# A fitted model's guesses for materials that may not exist (not calculations)

crystal, theory, remark, electron barrier [eV]
AlGaN2(0001) with a Zr5Si3 overlayer, ML-r2SCAN with HSE06 band edges, this method failed a lab check, 0.7
"Si(100) with a RhBi overlayer, with P segregated at the interface", ML-r2SCAN with HSE06 band edges, this method failed a lab check, 0.5
Rh3Se8 on β-Ga2O3(001), ML-r2SCAN with HSE06 band edges, this method failed a lab check, 1.3
NiSb2 on 4H-SiC(0001), ML-r2SCAN with HSE06 band edges, this method failed a lab check, 1.4
GaN(10-10) with a Ru2B3 overlayer, ML-r2SCAN with HSE06 band edges, this method failed a lab check, 0.8
Si(100) with a Ni4B3 overlayer, ML-r2SCAN with HSE06 band edges, this method failed a lab check, 0.5
GaAs(100) with a Pd2B overlayer, ML-r2SCAN with HSE06 band edges, this method failed a lab check, 0.7
AlN(10-10) with an AuPb2 overlayer, ML-r2SCAN with HSE06 band edges, this method failed a lab check, 2.9
α-Ga2O3(0001) with a MoB overlayer, ML-r2SCAN with HSE06 band edges, this method failed a lab check, 0.6
α-Ga2O3(0001) with a Tl overlayer, ML-r2SCAN with HSE06 band edges, this method failed a lab check, 1.5
AlSb(110) with a ScGe overlayer, ML-r2SCAN with HSE06 band edges, this method failed a lab check, 0.8
diamond(100) with a Zr2Ga overlayer, ML-r2SCAN with HSE06 band edges, this method failed a lab check, 3.9